Machine-learning estimates for real and hypothetical materials.

compound	space group	case	theory	remark	result
crystalline Hf3Al in contact with HfSiO4, with 7 interfacial O atoms per nm²	-	-	ML-r²SCAN	a learned potential made the glass; this method failed a lab check	Φm,eff 3.8 eV
NiAl(110)/Li2O(110) interface	-	-	ML-r²SCAN+rVV10 with HSE06 band edges	-	n-type Schottky barrier 3.3 eV
CsNdCdSiO5	P1	-	ML-r²SCAN	-	static dielectric constant ε0 11
tetragonal TaMoN(001)/rhombohedral LaCuO2(01-12), coincidence cell 2	-	-	ML-r²SCAN+rVV10	this method failed a lab check	interface separation energy 1.2 J m⁻²
Si0.79B0.15Ba0.06O1.865 glass	-	-	ML-r²SCAN with HSE06's shift	a learned potential made the glass; this method failed a lab check	estimated Eg (Tauc) 7.2 eV
hafnium aluminum silicide (Hf4AlSi4)	C2/m	(11-2) face	ML-r²SCAN	-	surface energy 1.6 J m⁻²
Ga2Si3O9	P-1	(001) face	ML-r²SCAN+rVV10	-	VBM depth below vacuum 8.0 eV
La-Pd-Sn compound La4PdSn	P2_1/m	(001) face	ML-r²SCAN	-	WF 2.7 eV
rubidium protactinium plutonium selenide (Rb2PaPu2Se6)	C2/m	-	ML-r²SCAN+rVV10	-	incompressibility 29 GPa
ordered Zn0.5Cd0.5SiAs2	I-4	T/K = 300	ML-r²SCAN	-	monoisotopic lattice thermal conductivity 11 W/(m·K)
MnCoAlAs	F-43m	(110) surface	ML-r²SCAN	-	WF 4.4 eV
tetragonal SrNb4O6(001)/hexagonal MgMoN2(0001)	-	-	ML-r²SCAN+rVV10	this method failed a lab check	interface separation energy 2.2 J m⁻²
β-Al0.75Ga1.25O3/β-Al1.5In0.5O3 on β-Ga2O3(001)	-	-	an ML model of a dielectric-dependent hybrid + spin-orbit coupling	this method failed a lab check	conduction band step from β-Al0.75Ga1.25O3 to β-Al1.5In0.5O3 0.2 eV
VTe2/Bi2Te3 monolayer contact	-	-	ML-r²SCAN+rVV10 with HSE06 band edges	this method failed a lab check	n-type Schottky barrier -0.2 eV
La-Ni-Al compound LaNi2Al9	P6/mmm	-	ML-r²SCAN	-	Drude plasma energy ħΩ_p 4.1 eV
Sr-Rh-Pd-Mn compound Sr3Rh2Pd2Mn4	P-3m1	-	ML-r²SCAN+rVV10	-	Drude plasma energy ħΩ_p 2.5 eV